These calculated values have been blurred a little, so none is exact

Compound, System, Method, Remark, Complex binding energy for Fermi level at the valence band maximum (positive means attraction) [eV]
sinoite (disilicon dinitride oxide), missing nitrogen atom paired with a hydrogen interstitial, approximate HSE06, v_N–H_i can rearrange into a lower defect; v_N(+3) can rearrange into a lower defect; v_N can rearrange into a lower defect, -1.11